Properties predicted by machine learning for real and hypothetical materials:

Crystal & Symmetry & System & Functional & Migration barrier [eV] \\
\hline
Mg₂TiN₂F₂ & R-3m & F diffusing interstitially, ion charge: -1, path: the easiest & ML-HSE06 on a learned potential's paths & 0.7 \\
La₃CuGeS₇ & P6₃ & migration of the Cu vacancy, ion charge: 1, path: the easiest & ML-r²SCAN+rVV10 on a learned potential's paths & 0.7 \\